Formula & Space group & Method & Plasma frequency [eV] \\
\hline
Al$_{3}$Ag$_{4}$Sn$_{4}$Rh & C2/m, monoclinic & ML-DFT-r2SCAN & 5.11 \\